amorphous zinc indium aluminum oxide (In/(Zn+In+Al) = 0.42, Al/(Zn+In+Al) = 0.13)
functional: ML-r2SCAN
remark: a learned potential made the glass
ε$_s$: 13.7

a-BAlSiON (22.7 at.% B, 9 at.% Al, 7.4 at.% Si, 57.8 at.% O and 3 at.% N)
functional: ML-r2SCAN with HSE06's shift
remark: a learned potential made the glass; this method failed a lab check
estimated optical band gap (Tauc): 6.65 eV

Na9 Np1 Pu3 S15 Sc2 in No. 12
functional: ML-r2SCAN
remark: without LO-TO splitting
top zone-centre optical mode: 320 1/cm

Co8 Pr1 Ta4(001) surface in No. 139
functional: ML-r2SCAN
E$_{vac}$ − E$_F$: 3.02 eV

Ge2 O6 Te1 in No. 157, at T = 300 K
functional: ML-r2SCAN
k$_L$ (no isotope scattering): 8.2 W m⁻¹ K⁻¹

Hf1 In1 Te3 in No. 12
functional: ML-r2SCAN+rVV10
E$_{form}$: -0.69 eV per atom

In0.375Al0.625P/GaP on GaAs(001)
functional: ML-HSE06 + spin-orbit coupling
remark: this method failed a lab check
barrier height for electrons going from In$_{0.375}$Al$_{0.625}$P to GaP: -0.02 eV

ZnO(000-1) covered by ScPd
functional: ML-r2SCAN
interfacial energy σ: -3.93 J/m2

ordered GeTe$_{0.25}$Se$_{0.75}$ in No. 31, point defect $\mathrm{Ir_{Te}}$
functional: an ML model of the study of a defect (r2SCAN+rVV10, against HSE06's band edges)
remark: further charges may be stable
formation energy of the defect with the Fermi level at mid-gap, under growth conditions that favour it: 1.60 eV

Ca2 Pb2 Pd15 in No. 166, Pd vacancy ($\mathrm{Va_{Pd}}$) diffusion, path: the easiest
functional: ML-r2SCAN on a learned potential's paths
migration energy ΔE$_m$: 1.06 eV

F-43m ScPtSb(110) on Fm-3m K2O(111)
functional: ML-r2SCAN+rVV10 with HSE06 band edges
barrier height for holes going from ScPtSb to K$_2$O: 1.34 eV

a-Ge-Te-Ga-Sb (27 at.% Te, 26 at.% Ga and 12 at.% Sb, balance Ge)
functional: ML-r2SCAN+rVV10
remark: a learned potential made the glass
E$_{form}$: -0.02 eV per atom

ScZrPdAu in F-43m
functional: ML-r2SCAN
elastic shear modulus: 29.7 GPa

Te$_2$O$_5$(001) [P2$_1$] with a WSi$_2$(001) [I4/mmm] overlayer
functional: ML-r2SCAN+rVV10 with HSE06 band edges
remark: this method failed a lab check
Schottky barrier Φ$_n$: 0.64 eV

Ge1 Pt2 in No. 139, neutral point defect $\mathrm{Va_{Pt}}$, Pt-rich
functional: ML-r2SCAN
defect formation enthalpy ΔH$_f$: 1.05 eV

interface between Al(001) and rock salt-type VC(001)
functional: ML-r2SCAN+rVV10
remark: this method failed a lab check
interfacial cleavage energy: 1.87 J/m2

O8 Pb3 Zn2 in No. 186
functional: ML-r2SCAN+U
hole effective mass m$_p$*: 5.0 m_0

K7NaGe4O12 in P21/m, (10-1) surface, from the bulk band edges
functional: ML-r2SCAN
ionization potential: 4.43 eV

calcium tungstate in No. 88
functional: ML-r2SCAN
hole effective mass m$_p$*: 3.5 m_0

AlGaN$_2$(0001) covered by LaOs$_2$
functional: ML-r2SCAN
interfacial energy σ: 0.45 J/m2

Ga3 Mn5 in No. 12
functional: ML-r2SCAN
estimated band gap E$_g$: 0.00 eV

NbRu(110) [P4/mmm] grown on B$_4$N(010) [Cm]
functional: ML-r2SCAN+rVV10
remark: this method failed a lab check
work of separation (WoS): 4.27 J/m2

a-As-S-Ge (33 at.% S and 26 at.% Ge, balance As)
functional: ML-r2SCAN+rVV10
remark: a learned potential made the glass
mass density (ρ): 3.94 g/cm3

Ba3 Bi1 La1 S6 in No. 167
functional: ML-r2SCAN+rVV10
remark: without LO-TO splitting
top zone-centre optical mode: 288 1/cm

Mg8Ba3MoS12 in P1, (001) surface
functional: ML-r2SCAN
E$_{surf}$: 0.54 J/m2

Al9 Gd4 Lu2 N1 O23 Si1 in No. 5
functional: ML-HSE06
E$_{form}$: -3.26 eV per atom

Na(100) [Im-3m] grown on In$_2$O$_3$(100) [Ia-3]
functional: ML-r2SCAN+rVV10
remark: this method failed a lab check
work of separation (WoS): 2.14 J/m2

Cu2CdSiSe3S in Cm
functional: ML-r2SCAN
static relative permittivity: 10.7

Cs2 Li1 Ta1 Te4 in No. 15
functional: ML-r2SCAN+rVV10
E$_{form}$: -0.96 eV per atom

Au3 Ba2 Mg1 in No. 59
functional: ML-r2SCAN
ħω_p (r²SCAN): 3.47 eV

PbF$_2$(110) [Fm-3m]/CrSi$_2$(10-10) [P6$_2$22] heterointerface
functional: ML-r2SCAN+rVV10 with HSE06 band edges
barrier height for holes going from PbF$_2$ to CrSi$_2$: -3.42 eV

F6 Mo1 O1 Rb2(11-1) surface in No. 8
functional: ML-r2SCAN+U+rVV10
E$_{surf}$: 0.24 J/m2